However they are worded, all statements below give machine-learned estimates of the named method's results, not calculations or measurements. Some random noise has been added.

For Cu(111) on X1 oxyorthosilicate-type La2SiO5(100) with B at 4.8 atoms per nm² between them (remark: not checked against measurements), surrogate r²SCAN gives the relaxed separation energy per unit area as 1.1 J/m^2.
Q: What is the surrogate r²SCAN+rVV10 work of separation for lithium niobate-type LiNbO3(11-20) coated with Rh(001), with 2/3 ML of Mg at the boundary (remark: this method failed a lab check: a work of adhesion's change between two substrates)? A: 1.81 J/m^2.
Going by surrogate HSE, the complex binding energy (neutral pair from neutral constituents, positive means attraction) for a substitutional gold impurity neighboring the sodium interstitial in diamond cubic elemental silicon should be 1.1 eV.
This section concerns the CuZn(110)/rock salt-type ZrN(001) junction incorporating Cl at a dose of 3.2e14 cm^-2 (remark: this method has passed no lab check, and failed one on pairs that react), whose relaxed work of separation (impurity left on the energetically preferred surface) in surrogate r²SCAN+rVV10 is 0.65 J/m^2.
The surrogate HSE functional places the pair binding energy (positive if bound) for neutral pair from neutral constituents for Ni_Si-Al_i in zinc-blende Si0.5Ge0.5 (F-43m, compositionally ordered alloy) at 2.7 eV.
The surrogate r²SCAN number for the segregation energy (final minus initial energy as the dopant leaves the semiconductor interior for the best interface site) of Ir on Si(111) with Al on the Si sublattice at the interface (remark: an idealized interface) is about -1.26 eV.
The table lists the surrogate r²SCAN interface segregation energy for the Bi-on-Si substitution at the buried interface of Ta2Co-covered Si(001) (remark: an idealized interface) as about -1.04 eV.
Modelling Ga on the Si sublattice at the junction of TiIr (relaxed from COD 1523519) and Si(110) (remark: an idealized interface) with surrogate r²SCAN, one finds that the segregation energy per atom (most stable interface position minus a position inside the semiconductor) is about -1.1 eV.
The work of separation (relaxed separated slabs minus the joined interface, per unit area, with the impurity on its preferred side) obtained with surrogate r²SCAN for Pd(001) on C-terminated tungsten carbide-type WC(0001) with P impurities at 1.1e15 cm⁻² where the two meet (remark: not checked against measurements) is 3.0 J/m^2.
As for Ga on the Mo sublattice adjacent to an extra O atom on the monolayer in ML MoSe2, the pairing energy (isolated neutral defects minus neutral pair, positive if bound) with surrogate HSE comes out at 1.64 eV.
[surrogate HSE] The pairing energy for neutral pair from neutral constituents (> 0 is attractive) for the fluorine-fluorine pair (F_P–F_i) in indium monophosphide (InP) is 3.0 eV.
Modelling substitutional Si on the Ge site at the Ge(111) face beneath a layer of Sn (white tin) (remark: an idealized interface) with surrogate r²SCAN, one finds that the interfacial segregation energy (energy at the preferred interface site, taking the semiconductor interior as zero) is -0.1 eV.
Estimated binding energy of the complex (energy released on pairing) for neutral pair from neutral constituents for Ca on Ge's site next to Ga on Si's site in zinc-blende SiGe (F-43m, an ordered alloy) (surrogate HSE): 0.4 eV.
